formula; symmetry; theory; shear modulus [GPa]
Hg3Ge7Pd3S16; P3m1; ML-r2SCAN+rVV10; 18
Be3SiAs2Te2; Cmm2; ML-DFT-r2SCAN; 52